Surrogate-model predictions

We ran ML-estimated HSE06 on the N_O-Na_i pair in baddeleyite-type HfO2 (remark: shallow levels aren't counted) and found that its position of the +5/+3 level above the VBM is 1.22 eV.
When the Ta_W-Cr_i complex in bulk 2H-WS2 is calculated with ML-HSE06 (remark: shallow levels aren't counted), the position of the +1/0 level above the VBM is 1.15 eV.